These calculated values have been blurred a little, so none is exact.

Method: approximate r²SCAN with HSE06 band edges; property: Schottky barrier height for holes; structure: β-Ga₂O₃ (001) with a Bi overlayer (remark: this method failed its lab check); value: 2.75 eV.
For GaN (101̄0) with a MgAu overlayer (remark: this method failed its lab check), the Schottky barrier height for holes expected from approximate r²SCAN with HSE06 band edges is about 1.8 eV.
Using approximate r²SCAN+rVV10 with HSE06 band edges, we find that the Schottky barrier height for holes for Pt (110)/MoSe₂ monolayer (remark: this method failed a lab check: a barrier's change between two contacts, against spectra) is 0.8 eV.
With exchange and correlation described by approximate r²SCAN with HSE06 band edges, the Schottky barrier height for holes for SiGe (100) with a Ti₂In₅ overlayer (remark: this method failed its lab check) is about 0.34 eV.
Question: For MAX-phase Ti₂AlN (0001)/cubic ZnAl₂O₄ (111) (remark: this method failed a lab check: a barrier's change between two metals on one substrate), what is the Schottky barrier height for holes in approximate r²SCAN+rVV10 with HSE06 band edges? Answer: about 3.64 eV.
Using approximate r²SCAN+rVV10 with HSE06 band edges, we find that the Schottky barrier height for holes for TiSi₂ (001) [Cmcm]/orthorhombic MgB₄ (001) (remark: this method failed a lab check: a barrier's change between two metals on one substrate) is -0.29 eV.
In the case of WGe2 on 6H-SiC(0001) (remark: this method failed its lab check), the Schottky barrier height for holes from approximate r²SCAN with HSE06 band edges is about 1.3 eV.
Approximate r²SCAN with HSE06 band edges Schottky barrier height for holes for 4H-SiC (0001̄) with a MnPd₃ overlayer (remark: this method failed its lab check): about 2.0 eV.
Estimated Schottky barrier height for holes for InP (100) with an YIn₃ overlayer (remark: this method failed its lab check) (approximate r²SCAN with HSE06 band edges): about 1.37 eV.
In this work, the Schottky barrier height for holes for fcc Co (111)/rhombohedral Bi₂Te₂Se (0001) (remark: this method failed a lab check: a barrier's change between two metals on one substrate) at the approximate r²SCAN+rVV10 with HSE06 band edges level is 1.9 eV.
The table lists the approximate r²SCAN with HSE06 band edges Schottky barrier height for holes for InAlAs₂ (001) with a TaN overlayer (remark: this method failed a lab check: a barrier's change between two contacts on one III–V crystal; this method failed a lab check: a barrier's change between two nitrides or other such compounds on Si or Ge) as 0.67 eV.
The approximate r²SCAN+rVV10 with HSE06 band edges functional places the Schottky barrier height for holes for cubic TaC (100)/cubic ZrO₂ (111) (remark: this method failed a lab check: a barrier's change between two metals on one substrate) at about 3.87 eV.
Within the approximate r²SCAN+rVV10 with HSE06 band edges approximation, the Schottky barrier height for holes for tetragonal ZrSiSe (001)/tetragonal Sr₄As₂O (001) (remark: this method failed a lab check: a barrier's change between two metals on one substrate) takes the value about 0.2 eV.
The approximate r²SCAN+rVV10 with HSE06 band edges data give the Schottky barrier height for holes for tetragonal Zr₉S₂ (110)/fluorite CaF₂ (110) (remark: this method failed a lab check: a barrier's change between two metals on one substrate) as about 7.3 eV.
In the case of a crystalline Ta₃ZrN₄/a-ZrO₂ gate stack (remark: a learned potential made the glass; doubtful), the Schottky barrier height for holes from approximate r²SCAN with HSE06 band edges is 3.07 eV.
Based on approximate r²SCAN with HSE06 band edges, the Schottky barrier height for holes for CdZnTe₂ (110) with a Zr₂Ni overlayer (remark: this method failed its lab check) is estimated at 1.7 eV.
Entry for fluorite-type NiSi₂ (111)/rhombohedral Sb₂Te₃ (0001) (remark: this method failed a lab check: a barrier's change between two metals on one substrate): approximate r²SCAN+rVV10 with HSE06 band edges Schottky barrier height for holes = about 0.04 eV.
At the approximate r²SCAN+rVV10 with HSE06 band edges level, the Schottky barrier height for holes for orthorhombic RuB₂ (001)/tetragonal TeO₂ (101) (remark: this method failed a lab check: a barrier's change between two metals on one substrate) is 1.77 eV.
